ML-r2SCAN+rVV10 shifted to the HSE06 gap predicts that GaPSe3Te (space group P1) has a photon energy at which the direct absorption coefficient reaches 1 μm⁻¹ of 2.39 eV.
ML-r2SCAN+rVV10 gives GaS₂F₅ (space group C2/m) an elastic stiffness C13 of 14 GPa.
ML-DFT-r2SCAN gives CaInNi₄ (space group F4̄3m) a solar absorptance of an opaque sample of 35.6 %.
ML-DFT-r2SCAN gives Hf₂IrB₂ (space group P4/mbm) a CIELAB lightness L* of 73.0.
ML-r2SCAN+rVV10 gives LiNpSbS₄ (space group Imma) an elastic stiffness C12 of 32 GPa.
ML-DFT-r2SCAN gives Ir₃Ru₄Cu (space group Pmmm) a spin polarization at the Fermi level of 0 %.
ML-DFT-r2SCAN predicts that Hf6Be4AlN6 (space group Pmmn) has a density of 11.0 g/cm3.
ML-r2SCAN+rVV10 predicts that CaReBr₆ (space group R3̄) has a density-of-states mass of conduction electrons of 5.3 m₀.